Estimated by a model fitted to DFT

With ML-predicted r2SCAN+rVV10, we obtain for P4/nmm HfSiS(001) grown on Fm-3m NbN(100) a work of separation of 1.11 J m⁻².